Estimated by a model fitted to DFT

Pm-3m LiTl(100) on Pm-3n Mo3Si(100) / surrogate r²SCAN+rVV10 / work of separation W_sep: 2.45 J m-2
Pt(001)/Zr-terminated orthorhombic perovskite-structured CaZrO3(010) interface / surrogate r²SCAN+rVV10 (remark: this method failed a lab check: a work of adhesion's change between two substrates) / work of separation W_sep: 1.85 J m-2